orthorhombic Ac1 Ge1 [Pnma]
functional: ML-r2SCAN meta-GGA
DOS at EF: 0.580 per eV per atom

CaRhSb2 [P4/nmm]
functional: ML-r2SCAN meta-GGA
imaginary part of the interband dielectric function at 0.5 eV: 48

tetragonal Br4 Cd1 Co1 [I4₁/amd]
functional: ML-r²SCAN+U+rVV10 shifted to the HSE06 gap
zero-frequency electronic refractive index: 1.91

LaZrTi2Sb2 [P4mm]
functional: ML-r2SCAN meta-GGA
lowest plasmon excitation energy: 15.1 eV

rhombohedral Gd1 K1 Te2 [R3m], calculated at 300 K
functional: ML-r2SCAN meta-GGA
lattice thermal conductivity along the c axis: 1.62 W m-1 K-1

orthorhombic ordered Sn₀.₂₅Ge₀.₇₅O₂ [Immm], substitutional Cl on the O site (Cl_O), at the chemical potential limit most favorable to the defect
functional: ML-r²SCAN with HSE06 band edges
remark: further charges may be stable
E_f(q = +1, EF = E_VBM): 0.20 eV

K2Na4Be2O5 [P42/mnm]
functional: ML-r²SCAN + spin-orbit coupling
r2SCAN Eg w/ SOC: 2.99 eV

hexagonal Ca2 Pt1 W4 Zn3 [P6̄m2]
functional: ML-r2SCAN meta-GGA
imaginary part of the interband dielectric function at 1.25 eV: 27.4

tetragonal Fe5 Si1 Sr2 [I4/mcm]
functional: ML-r2SCAN meta-GGA
spontaneous magnetization: 0.820 T

BiCuS₂ (001)/GdTaO₄ (001), coincidence cell 3
functional: ML-r²SCAN+rVV10
minimum interfacial distance: 2.07 Å

cubic Al1 Ru1 Zr6 [Pm3̄]
functional: ML-r2SCAN meta-GGA
total DOS at the Fermi energy calculated with SOC: 1.12 per eV per atom

tetragonal Ir2 La1 Sr1 Ta1 [I4̄m2]
functional: ML-r2SCAN meta-GGA
spectral reflectance R(λ) at 450 nm: 42.8 %